Values estimated by a neural network (not simulated directly)

crystal, space group, method, result
CaCu5P2, "Immm, #71", ML-r2SCAN, minimum unscreened ħω_p over polarizations 4.4 eV
Sm2Al3Ga2, C2/m, ML-r2SCAN, interconnect figure of merit ρλ 20 ×10⁻¹⁶ Ω m²